FeCo2Si on SiGe(110) by ML-r²SCAN with HSE06 band edges (remark: this method failed a lab check) => electron barrier 0.65 eV
RuGa on top of InAs(110) by ML-r²SCAN with HSE06 band edges (remark: this method failed a lab check) => electron barrier -0.42 eV
Pt$_{3}$Si on top of diamond(110) by ML-r²SCAN with HSE06 band edges (remark: this method failed a lab check) => electron barrier 4.28 eV
Hf3Ge2 on SiGe(001) by ML-r²SCAN with HSE06 band edges (remark: this method failed a lab check) => electron barrier 0.53 eV
HfB$_{2}$ on top of ZnS(001) by ML-r²SCAN with HSE06 band edges (remark: this method failed a lab check) => electron barrier 0.91 eV
TaIr on top of AlN(10$\bar{1}$0) by ML-r²SCAN with HSE06 band edges (remark: this method failed a lab check) => electron barrier 2.78 eV
Hf$_{2}$Ga$_{3}$ on top of H-terminated diamond(110) by ML-r²SCAN with HSE06 band edges (remark: this method failed a lab check) => electron barrier 4.91 eV
Y$_{5}$Si$_{3}$ on top of ZnSe(001) by ML-r²SCAN with HSE06 band edges (remark: this method failed a lab check) => electron barrier 0.46 eV
AuGa$_{2}$ on top of AlN(000$\bar{1}$) by ML-r²SCAN with HSE06 band edges (remark: this method failed a lab check) => electron barrier 2.66 eV
V$_{3}$Ge on top of c-BN(001) by ML-r²SCAN with HSE06 band edges (remark: this method failed a lab check) => electron barrier 3.24 eV
V$_{3}$B$_{2}$ on top of 3C-SiC(110) by ML-r²SCAN with HSE06 band edges (remark: this method failed a lab check) => electron barrier 0.47 eV
ZrN on Ge(111) by ML-r²SCAN with HSE06 band edges (remark: this method failed a lab check) => electron barrier 0.61 eV